Estimates for ideal, clean interfaces

Nb2C(201)/Pb(111); ML-estimated r2SCAN+rVV10; W_sep 2.4 J/m²
Pd3B(010)/SnO2(101); ML-estimated r2SCAN+rVV10 (remark: this method failed a lab check: work of separation); W_sep 2 J/m²